Learned estimates of DFT results (not calculations)

Sr5Ga2Co2As5 [P-43m] by ML-r2SCAN → shear modulus 31 GPa
AgCuFeF6 [C2/c], (20-1) surface by ML-r2SCAN+U → surface energy 0.4 J/m2
HfPd6Sn [P4/mmm] by ML-r2SCAN → bulk modulus 180 GPa
In6As5S [C2/m] by ML-r2SCAN → bulk modulus 70 GPa
C13H11ClO3 [P21] by ML-G0W0@HSE06 with spin-orbit coupling → estimated band gap 5.4 eV
SrCu3Ru4O12 [Im-3] by ML-r2SCAN+U → bulk modulus 231 GPa
melt-quenched amorphous Al–Si–La–Y–O (19.9 at.% Al, 8.8 at.% Si, 7.3 at.% La, 2.3 at.% Y and 61.8 at.% O) by ML-r2SCAN (remark: a learned potential made the glass) → formation energy -3.3 eV/atom
CsI [Pm-3m] by ML-G0W0 with spin-orbit coupling → estimated band gap 6.1 eV
Ni2As5Nb4O21 [C2] by ML-HSE06 → electronic permittivity 4.1
Ca2(SeO4)2·H2O [C2] by ML-r2SCAN → hole mass 12 m_e
monolayer α-In2Se3 (tetrahedral In down) on Ti(10-11) by ML-r2SCAN+rVV10 with HSE06 band edges (remark: this method failed a lab check) → electron barrier 0.4 eV
Ag2MgSiTe3Se [P31m] by ML-r2SCAN+rVV10 → mean electron mass 0.18 m_e